{"formula": "monolayer Bi2Se3 on As(01-12)", "xc": "ML-r²SCAN+rVV10", "energy per unit area to separate the interface into unrelaxed slabs [J/m²]": 0.3}
{"formula": "cubic CuI(110) covered by TiO(201)", "xc": "ML-r²SCAN+rVV10 with HSE06 band edges", "remark": "this method failed a lab check", "E_c − E_F at the interface [eV]": 1.1}